Estimates, from a fitted model

# ML-estimated band gap [eV]; ML-estimated compression modulus [GPa]; ML-estimated volume per atom [Å³]; ML-estimated enthalpy of formation from the elements [eV atom⁻¹]
Eu4S3O4 | 1.77 100 17.38 -2.8
FPbC2ON3 | 3.58 29 13.53 -0.34
Sr₂As₁.₇Bi₀.₃S₅ | 1.88 35 25.0 -1.2
Cu₂PdO₄ [Pbam, no. 55] | 1.02 130 10.77 -0.62
WMo3O8 [P-6m2] | 1.02 240 10.88 -2.1
Cu₁.₄₈Ag₀.₅₂ZnSnS₄ | 1.49 67 20.7 -0.56
BeHg2S3 | 1.91 67 20.8 -0.51
BaAg2Ge0.25Sn0.75Se4 [P31] | 1.47 37 27.6 -0.8
Cd₀.₉₆Zn₀.₀₄Se [P6₃mc, no. 186] | 1.77 53 27.9 -0.74
Ag₂Ga₂GeSn₀.₃Se₅.₇ | 1.77 41 24.6 -0.45
Ge3Ir2Se3 [R-3] | 0.74 130 19.46 -0.55
NaMgP | 1.88 42 21.4 -0.77
Ir₆Mo₁₃.₄₄In₁₈.₅₆S₂₁ | 0.67 100 19.64 -0.54
Cr₁.₉₂Mo₀.₀₈O₃ | 2.92 230 9.68 -2.3
Sr₂MgSi₁.₉Sn₀.₁O₇ | 6.48 100 13.86 -3.3
Ge₂OTe | 0.91 29 22.6 -0.63